Estimated by a model fitted to DFT

HfO2 (P21/c), diffusing N interstitials with charge +1, monoclinic by surrogate r2SCAN => migration barrier 2.33 eV
Ga2O3 (C2/m), Lu(i), q = +3, β-phase by surrogate r2SCAN => rate-limiting migration barrier 1.49 eV